Learned estimates of DFT results:

Q: What does ML-r2SCAN with HSE06 band edges give for the Ge_Zn defect in ZnGeSbP (Cc) (remark: further charges may be stable)?
A: The ε(1+/0) − Ev is 0.75 eV.

Task: estimate the ML-r2SCAN+rVV10 result for amorphous Al4Te82In14 (remark: a learned potential made the glass).
Answer: modulus of elasticity 21.6 GPa

Q: What does ML-hybrid DFT (HSE06) give for the (10-10) PbLa2I2 surface (P-3m1) (from the bulk band edges)?
A: The ionisation energy is 4.09 eV.

Q: What does ML-r2SCAN with hybrid band edges give for amorphous Si0.6Mg0.4O1.6 on Ge (remark: a learned potential made the glass; this method failed a lab check)?
A: The conduction band offset Ec(Si0.6Mg0.4O1.6) − Ec(Ge) is 3.78 eV.

Task: estimate the ML-r2SCAN+rVV10 result for Al(111) on a calcium hexaboride-type LaB6(111) substrate (remark: this method failed a lab check).
Answer: interfacial cleavage energy 1.41 J m⁻²

Task: estimate the ML-r2SCAN+U result for Cu9NiW3O20 (Pc).
Answer: hole effective mass 6.5 m_0

Task: estimate the ML-r2SCAN+rVV10 with HSE06 band edges result for Fm-3m SrTe(100) on Pm-3m ScF3(100).
Answer: valence band offset Ev(SrTe) − Ev(ScF3) 6.23 eV

Task: estimate the ML-r2SCAN+U result for Ge and Cr on each other's sites in Ba2GeCrS6 (Fm-3m) (charge: 0).
Answer: site-exchange energy for two neighboring atoms 0.55 eV

Q: What does ML-hybrid DFT (HSE06) give for Rb3Na2Sb3S9 (P-1)?
A: The high-frequency relative permittivity is 4.35.

Task: estimate the ML-DFT (r2SCAN) result for K2ZrMoO6 (Fm-3m).
Answer: estimated E_gap 1.76 eV

Q: What does ML-r2SCAN+rVV10 give for a-Ti18.1La12.9Ta3.8O65.2 (remark: a learned potential made the glass)?
A: The dens. is 5.49 g cm⁻³.

Q: What does ML-r2SCAN+rVV10 give for WS2 monolayer contacted by VTe2?
A: The work per unit area to rigidly separate the interface is 0.29 J m⁻².